Machine-learning estimates, not calculations

Sc3InN (100)/MnIr (112) by ML-predicted r2SCAN+rVV10 => W_sep 3.3 J m-2
Pt (111) on top of W5Si3-type Mo5Si3 (101) by ML-predicted r2SCAN+rVV10 (remark: this method has passed no lab check, and failed one on pairs that react) => W_sep 4.7 J m-2